Output of a DFT surrogate for materials that may not exist (not simulated directly):

* Al3Te2 (130) surface (space group #63): ML-r2SCAN meta-GGA surface energy per unit area 0.2 J m⁻²
* GdAg3Br6 (201) surface (space group #5): ML-r2SCAN+rVV10 surface energy per unit area 0.2 J m⁻²
* Mo3B4 (123) surface (space group #71): ML-r2SCAN meta-GGA surface energy per unit area 2.1 J m⁻²
* GeS2 (103) surface (space group #122): ML-r2SCAN+rVV10 surface energy per unit area 0.6 J m⁻²